| compound | space group | functional | remark | result |
|---|---|---|---|---|
| GaZn3La2As4 | P-4m2, tetragonal | ML-r2SCAN | - | Drude plasma energy ħΩ_p 4.69 eV |
| a-Si-Te-Sb-S (25 at.% Te, 6 at.% Sb and 6 at.% S, balance Si) | - | ML-r2SCAN+rVV10 | a learned potential made the glass | modulus of elasticity 48.9 GPa |